Estimates, from a fitted model

Columns: ML-estimated maximum zone-centre phonon frequency [cm⁻¹]; ML-estimated atomic volume Ω [Å³]; ML-estimated Debye temperature [K]; ML-estimated Young's modulus [gigapascals]; ML-estimated Hill shear modulus [GPa]
Na2Co2B2O7 is 1252 10.34 478 105 42
Zn₃BiO (zinc bismuth oxide) is 323 17.22 196 64 25
Na3MgV2HO8 is 1349 12.01 478 92 37
NaReS₄ (sodium rhenium sulfide) is 486 22.8 188 26.7 10
K₂NaIn₀.₉₆Ce₀.₀₄F₆ is 526 15.74 335 54 22
SrCa₅BMoN₇ is 1396 15.54 419 106 42
Br2O5 is 895 15.94 222 28.3 11
EuAlGe is 316 24.1 286 88 38
BaAg2SiO4 is 874 14.97 269 68 26
Ba0.8Ca0.2Se is 171 33.6 214 60 24
Zr₀.₆₂Al₀.₃₈N (zirconium aluminum nitride) is 622 11.00 671 409 170
Ga₀.₄₅Al₀.₅₅P (gallium aluminum phosphide) is 446 20.4 474 128 51
Lu₃Ho₅O₁₂ (lutetium holmium oxide) is 628 14.48 385 186 71
RbZnCr₃F₁₂ (rubidium zinc chromium fluoride) [C2/c, No. 15] is 662 13.31 397 88 35
Zn₃Cr₆Ru₂O₁₆ (zinc chromium ruthenium oxide) is 695 10.21 508 193 72
Ni₂CoWO₆ (nickel cobalt tungsten oxide) is 793 10.32 451 189 72
Sb₂Se₅ is 254 27.6 166 28.8 12
SrB₁₂ (strontium boride) is 1133 8.52 1085 403 170
Zr5.95Cr0.8075Rh0.0425Te2.2 is 241 21.4 286 149 57
Zn0.92Cd0.08 is 187 15.68 312 102 38
Sr₂B₂MoO₈ is 1357 12.63 426 101 39
K2PdN2 is 1064 19.81 266 49.5 19
Cs₆Ti₂O₇ (cesium titanium oxide) is 740 24.1 185 32.1 12
Ho₂Rh₁₂Sb₇ (holmium rhodium antimonide) is 257 17.50 266 154 58